Machine-learning estimates, not calculations

formula & theory & remark & result \\
\hline
C54-structured TiSi$_2$(111) with a Sr(111) overlayer & ML-r2SCAN+rVV10 & this method has passed no lab check, and failed one on pairs that react & ideal work of separation (W$_{sep}$) 1.81 J m-2 \\
tetragonal Mo$_5$Si$_3$(110) on cubic Rb$_3$AuO(110) & ML-r2SCAN+rVV10 & this method failed a lab check: work of separation & separation work 1.1 J m-2 \\
body-centered cubic V(100) on cubic Ge(100) & ML-r2SCAN+rVV10 & this method failed a lab check: work of separation & separation work 3.27 J m-2 \\
cubic TaN(100) on cubic RbMnF$_3$(100) & ML-r2SCAN+rVV10 & this method failed a lab check: work of separation & separation work 1.42 J m-2 \\
P63/mmc AlTi4N3(0001) on I41md NbP(001) & ML-r2SCAN+rVV10 & - & separation work 4.54 J m-2 \\
P42/ncm AuI(001) on Fm-3m Li2S(110) & ML-r2SCAN+rVV10 & - & separation work 0.21 J m-2 \\
cubic Ir(110) on tetragonal TaP(101) & ML-r2SCAN+rVV10 & - & separation work 4.92 J m-2 \\
Si-terminated Ti$_3$SiC$_2$(0001) with a Pt(111) overlayer & ML-r2SCAN+rVV10 & this method has passed no lab check, and failed one on pairs that react & ideal work of separation (W$_{sep}$) 4.7 J m-2 \\
Im-3m Cs(110) on Fd-3m Si(110) & ML-r2SCAN+rVV10 & this method failed a lab check: work of separation & separation work 1.04 J m-2 \\
rutile-structured TiO$_2$(100) with a RuAl(110) overlayer & ML-r2SCAN+rVV10 & this method failed a lab check: a work of adhesion's change between two substrates & ideal work of separation (W$_{sep}$) 1.27 J m-2 \\
cubic V$_3$Sb(110) on tetragonal Zr$_2$Ni(211) & ML-r2SCAN+rVV10 & - & separation work 4.39 J m-2 \\
tetragonal Mo$_2$N(001) on body-centered cubic V(100) & ML-r2SCAN+rVV10 & - & separation work 6.12 J m-2 \\
zircon-type terbium arsenate (100)/rhombohedral lithium cobalt oxide (0001) & ML-r2SCAN+rVV10 & - & separation work 0.89 J m-2 \\
tetragonal Ti$_3$Ge(101) on cubic Ar(111) & ML-r2SCAN+rVV10 & this method failed a lab check: work of separation & separation work 0.17 J m-2 \\
hexagonal CdS(0001)A on InSe(0001) [P6$_3$/mmc] & ML-r2SCAN+rVV10 & - & separation work 0.27 J m-2 \\
YPO$_4$(100) with a Cr(110) overlayer & ML-r2SCAN+rVV10 & this method failed a lab check: a work of adhesion's change between two substrates & ideal work of separation (W$_{sep}$) 1.18 J m-2 \\